Surrogate-model predictions

Task: estimate the ML-r2SCAN+rVV10 result for the Nb$_5$N$_6$(10$\bar{1}$2)/CaSb$_2$O$_6$(10$\bar{1}$1) interface (remark: this method failed a lab check: work of separation).
Answer: separation work 2.5 J m⁻²

Q: What does ML-r2SCAN+rVV10 give for the NdMg$_2$(110)/Na(110) interface?
A: The separation work is 0.9 J m⁻².

Q: What does ML-r2SCAN+rVV10 give for the tetragonal GeO$_2$(100)/K$_2$PtS$_2$(001) interface?
A: The separation work is 0.5 J m⁻².

Q: What does ML-r2SCAN+rVV10 give for the AlInAs$_2$(112) [zincblende (110)]/ZnSe(110) interface?
A: The separation work is 1.3 J m⁻².

Q: What does ML-r2SCAN+rVV10 give for the hexagonal Co(10$\bar{1}$0)/RbNdSe$_2$(10$\bar{1}$1) interface (remark: this method failed a lab check: work of separation)?
A: The separation work is 1 J m⁻².

Q: What does ML-r2SCAN+rVV10 give for the FeAl$_3$Si$_2$(110)/PtCoO$_2$(0001) interface?
A: The separation work is 6 J m⁻².

Q: What does ML-r2SCAN+rVV10 give for the Fe$_3$Al$_2$Si$_4$(010)/Ru(0001) interface?
A: The separation work is 4.4 J m⁻².

Q: What does ML-r2SCAN+rVV10 give for the InSe(0001) [P6$_3$/mmc]/K$_2$Pt(111) interface?
A: The separation work is 0.3 J m⁻².

Task: estimate the ML-r2SCAN+rVV10 result for the Nb$_3$Si$_2$(100)/CaBr$_2$(100) interface (remark: this method failed a lab check: work of separation).
Answer: separation work 0.7 J m⁻²

Task: estimate the ML-r2SCAN+rVV10 result for the GeAsSe(001)/CsH(100) interface.
Answer: separation work 0.3 J m⁻²

Task: estimate the ML-r2SCAN+rVV10 result for the Zr$_5$Ge$_3$(0001)/Ti$_5$Al$_2$C$_3$(0001) interface.
Answer: separation work 3.7 J m⁻²

Task: estimate the ML-r2SCAN+rVV10 result for the AlSb(110)/BaAgP(10$\bar{1}$0) interface.
Answer: separation work 0.9 J m⁻²

Task: estimate the ML-r2SCAN+rVV10 result for the ZrPtGe(100)/MgB$_2$(0001) interface.
Answer: separation work 4.7 J m⁻²

Q: What does ML-r2SCAN+rVV10 give for Ca(111) on BaWO4(001) (scheelite structure) (remark: this method failed a lab check: a work of adhesion's change between two substrates)?
A: The ideal work of separation (W$_{sep}$) is 0.9 J m⁻².

Q: What does ML-r2SCAN+rVV10 give for I-42d AgInS2(110) on F-43m LiZnP(110)?
A: The separation work is 1.4 J m⁻².

Q: What does ML-r2SCAN+rVV10 give for Pt3Sn(111) on B-ended TaB2(0001) (aluminium diboride structure) (remark: this method has passed no lab check, and failed one on pairs that react)?
A: The ideal work of separation (W$_{sep}$) is 2.7 J m⁻².

Q: What does ML-r2SCAN+rVV10 give for Zn(0001) on LiNbO3(11−20) (lithium niobate structure) (remark: this method failed a lab check: a work of adhesion's change between two substrates)?
A: The ideal work of separation (W$_{sep}$) is 0.5 J m⁻².

Task: estimate the ML-r2SCAN+rVV10 result for the ScRh$_3$(100)/Pd(100) interface.
Answer: separation work 4.8 J m⁻²

Q: What does ML-r2SCAN+rVV10 give for P6/mmm YGa2(0001) on Fm-3m PbSe(111) (remark: this method failed a lab check: work of separation)?
A: The separation work is 2.2 J m⁻².

Task: estimate the ML-r2SCAN+rVV10 result for the TaO$_2$(100)/BAs(100) interface (remark: this method failed a lab check: work of separation).
Answer: separation work 0.7 J m⁻²

Task: estimate the ML-r2SCAN+rVV10 result for the KLaTe$_2$(01$\bar{1}$2)/Mg$_2$SiO$_4$(100) interface.
Answer: separation work 0.4 J m⁻²

Task: estimate the ML-r2SCAN+rVV10 result for the BaNb$_7$O$_9$(001)/Hf(10$\bar{1}$1) interface.
Answer: separation work 2.8 J m⁻²

Task: estimate the ML-r2SCAN+rVV10 result for Im-3m Li(111) on R-3m PtCoO2(0001).
Answer: separation work 5.4 J m⁻²

Task: estimate the ML-r2SCAN+rVV10 result for the TiB(101)/CuAl$_2$(101) interface.
Answer: separation work 4.2 J m⁻²

Task: estimate the ML-r2SCAN+rVV10 result for the WSi$_2$(110)/VIr$_3$(111) interface.
Answer: separation work 5.2 J m⁻²

Q: What does ML-r2SCAN+rVV10 give for the Ti$_6$O(0001)/NiSi$_2$(111) interface?
A: The separation work is 4 J m⁻².

Q: What does ML-r2SCAN+rVV10 give for Fd-3m TiW(100) [bcc (100)] on Pm-3n V3Sb(100)?
A: The separation work is 4.2 J m⁻².

Q: What does ML-r2SCAN+rVV10 give for I4/m Ta4N5(100) on I41/amd HfSiO4(101) (remark: this method failed a lab check: work of separation)?
A: The separation work is 1.8 J m⁻².

Task: estimate the ML-r2SCAN+rVV10 result for the Nb$_3$S$_4$(11$\bar{2}$0)/PtTe$_2$(0001) interface.
Answer: separation work 0.4 J m⁻²

Q: What does ML-r2SCAN+rVV10 give for the SbI$_3$(0001)/cubic ZnS(111)A interface?
A: The separation work is 0.5 J m⁻².

Q: What does ML-r2SCAN+rVV10 give for Fm-3m ScSb(100) on I-4 ZnIn2Se4(100) (remark: this method failed a lab check: work of separation)?
A: The separation work is 0.4 J m⁻².

Task: estimate the ML-r2SCAN+rVV10 result for I4/mcm W5Si3(101) on Fm-3m Pt(111).
Answer: separation work 4.9 J m⁻²